{"formula": "Sb(0001) on NaF(001) (rock salt structure)", "xc": "ML-r2SCAN+rVV10 with HSE06 band edges", "barrier height Φ_Bn [eV]": 4.8}
{"formula": "Mg3TiSb2O10", "sg": "No. 115", "xc": "ML-r2SCAN", "bulk modulus B [GPa]": 169}